Estimated by a model fitted to DFT

Cmcm Sr3Sn2O7(100) on R-3m NiCl2(0001)
functional: ML-predicted r2SCAN+rVV10
work of separation per unit area: 0.34 J m-2

Pnnm PtGe<sub>2</sub>(110)/Pm-3m VRh<sub>3</sub>(110)
functional: ML-predicted r2SCAN+rVV10
work of separation per unit area: 3.72 J m-2

Pnma ZrGe(010)/Cmce Ga(111)
functional: ML-predicted r2SCAN+rVV10
work of separation per unit area: 2.01 J m-2

Pm-3m PrCd(100)/Pbcn Rh<sub>2</sub>O<sub>3</sub>(100)
functional: ML-predicted r2SCAN+rVV10
remark: this method failed a lab check: work of separation
work of separation per unit area: 4.61 J m-2

I4/mmm XeF<sub>2</sub>(101)/P4<sub>2</sub>/nmc HgI<sub>2</sub>(001)
functional: ML-predicted r2SCAN+rVV10
work of separation per unit area: 0.13 J m-2

TiAl(101)–Sr-terminated SrMoO<sub>3</sub>(001) interface
functional: ML-predicted r2SCAN+rVV10
remark: this method has passed no lab check, and failed one on pairs that react
interface separation energy: 1.26 J m-2

P6/mmm TaB<sub>2</sub>(10-12)/C2/m NbAs<sub>2</sub>(20-1)
functional: ML-predicted r2SCAN+rVV10
work of separation per unit area: 2.94 J m-2

Pm-3m ThRh3(100) on I4/mmm ZrAl3(001)
functional: ML-predicted r2SCAN+rVV10
work of separation per unit area: 6.7 J m-2

Li(110)–rutile-structured TiO<sub>2</sub>(110) interface
functional: ML-predicted r2SCAN+rVV10
remark: this method failed a lab check: a work of adhesion's change between two substrates
interface separation energy: 2.45 J m-2

I4/mcm CuAl2(211) on Fd-3m YRh2(100)
functional: ML-predicted r2SCAN+rVV10
work of separation per unit area: 3.96 J m-2

La(111)–4H-structured SiC(11−20) interface
functional: ML-predicted r2SCAN+rVV10
remark: this method failed its lab check
interface separation energy: 2.93 J m-2

Pm-3m Pd<sub>3</sub>Sn(111)/P6<sub>3</sub>/mmc MoSe<sub>2</sub>(0001)
functional: ML-predicted r2SCAN+rVV10
remark: this method failed a lab check: work of separation
work of separation per unit area: 0.94 J m-2

Cmc21 SrBi2Ta2O9(100) on Pm-3m KMgF3(100)
functional: ML-predicted r2SCAN+rVV10
work of separation per unit area: 0.96 J m-2

R-3m Sb2Te3(0001) on F-43m ZnTe(110)
functional: ML-predicted r2SCAN+rVV10
work of separation per unit area: 0.19 J m-2

Pm-3n Mo3Ga(100) on Cmcm TiSi2(001)
functional: ML-predicted r2SCAN+rVV10
work of separation per unit area: 3.64 J m-2

P-3m1 Sc<sub>2</sub>C(01-11)/Fm-3m SrO(100)
functional: ML-predicted r2SCAN+rVV10
remark: this method failed a lab check: work of separation
work of separation per unit area: 0.86 J m-2

Fm-3m LaSb(100)/Fm-3m HoTe(100)
functional: ML-predicted r2SCAN+rVV10
work of separation per unit area: 0.82 J m-2

Os(0001)–C54-structured TiSi<sub>2</sub>(111) interface
functional: ML-predicted r2SCAN+rVV10
remark: this method has passed no lab check, and failed one on pairs that react
interface separation energy: 4.14 J m-2

CuPd(110)–AlPO<sub>4</sub>(10−12) interface
functional: ML-predicted r2SCAN+rVV10
remark: this method failed a lab check: a work of adhesion's change between two substrates
interface separation energy: 0.56 J m-2

P63/mmc V2AlC(0001) on Cmcm BaPd(010)
functional: ML-predicted r2SCAN+rVV10
work of separation per unit area: 1.82 J m-2

I4/mmm MoSi<sub>2</sub>(110)/I4<sub>1</sub>/amd Sn(110)
functional: ML-predicted r2SCAN+rVV10
work of separation per unit area: 1.81 J m-2

Cc Cu<sub>2</sub>SiSe<sub>3</sub>(010)/I4<sub>1</sub>/a CaMoO<sub>4</sub>(101)
functional: ML-predicted r2SCAN+rVV10
work of separation per unit area: 0.37 J m-2

Fm-3m HgPo(100)/Pm-3m TmIn<sub>3</sub>(110)
functional: ML-predicted r2SCAN+rVV10
work of separation per unit area: 1.57 J m-2

Fm-3m Pt(110)/P4/mmm CoPt(001)
functional: ML-predicted r2SCAN+rVV10
work of separation per unit area: 4.96 J m-2